{"compound": "La3Cu3Bi4", "space_group": "I-43d", "system": "V on Cu's site, in the growth that favours it most", "method": "ML-r2SCAN+rVV10 with HSE06 band edges", "remark": "further charges may be stable", "ΔHf (EF = E_VBM + Eg/2) [eV]": 1.6}